{"compound": "Al7GaN8", "space_group": "Cm", "system": "cobalt atom occupying a gallium lattice site (CoGa)", "method": "an ML model of the study of a defect (r²SCAN, against HSE06's band edges, with one trapped carrier's self-interaction removed)", "remark": "further charges may be stable", "defect formation energy (DFE) with EF at the center of the band gap, under defect-favoring growth conditions [eV]": 2.24}
{"compound": "Sc6Mn2Al11Ni15", "space_group": "P3m1", "system": "(0001) surface", "method": "ML-RPBE", "C adsorption energy (RPBE) [eV]": 2.07}
{"compound": "Ca0.5Pb0.5SnO3/Ba0.5Pb0.5TiO3 interface grown on LaAl0.75Sc0.25O3(001)", "method": "an ML model of a dielectric-dependent hybrid with spin–orbit coupling", "remark": "this method failed a lab check", "conduction-band edge of the second layer above that of the first layer [eV]": -0.91}
{"compound": "MgBaO2", "space_group": "Cmcm", "method": "ML-r2SCAN", "elastic shear modulus [GPa]": 45.5}
{"compound": "film of Pt3Pb on AlP(110)", "method": "ML-r2SCAN", "specific interface energy γi [J m-2]": -0.61}
{"compound": "Y5Sn3 on InAlAs2(001)", "method": "ML-r²SCAN with HSE06 band edges", "remark": "this method failed a lab check", "ΦBn [eV]": 0.26}
{"compound": "Ga2Zr3", "space_group": "P4/mbm", "system": "(221) face", "method": "ML-r2SCAN", "electron work function [eV]": 3.94}
{"compound": "Sr4Al3Ag2Pd3", "space_group": "P41", "method": "ML-r2SCAN", "predicted band gap Eg [eV]": 0.00}
{"compound": "bilayer BiSe2", "method": "ML-r²SCAN+rVV10", "remark": "this method failed a lab check", "energy per unit area required to separate the layers [J m-2]": 0.338}
{"compound": "HfZr6Sc8N12", "space_group": "R-3m", "system": "(0001) surface", "method": "ML-r2SCAN", "electron work function [eV]": 4.52}
{"compound": "Ca2PO3N", "space_group": "Pnma", "method": "ML-r²SCAN+rVV10", "K0 [GPa]": 107}
{"compound": "monoclinic HfO2(11-1) on a SiC(110) [F-43m] substrate", "method": "ML-r²SCAN+rVV10", "remark": "this method failed a lab check", "work per unit area to separate the interface into two free surfaces [J m-2]": 2.43}
{"compound": "Cr3Ni/a-ZrO2 interface", "method": "ML-r2SCAN", "remark": "a learned potential made the glass", "unrelaxed work of separation [J m-2]": 2.87}
{"compound": "CaTaVRe2As2Pd4", "space_group": "R-3m", "method": "ML-r2SCAN", "K0 [GPa]": 149}
{"compound": "Co2Si(001) on SrS(100)", "method": "ML-r²SCAN+rVV10 with HSE06 band edges", "remark": "this method failed a lab check", "ΦBn [eV]": 1.05}
{"compound": "RhLa", "space_group": "Pm-3m", "method": "ML-LDA", "K0 [GPa]": 108}